Rough figures, taken from calculations and perturbed at random

At the approximate HSE06 level, Si on Al's site next to a vacancy of Al in theta-Al2O3 (C2/m) (remark: the host may rearrange around Si_Al–v_Al(-1)) shows a ε(-1/-2) above the valence band maximum of 1.69 eV.
At the approximate HSE06 level, the S_O-Ta_Hf pair in baddeleyite-type HfO2 (remark: a level of S_O–Ta_Hf may be missing) shows a transition level above valence band (0/-1) of 4.51 eV.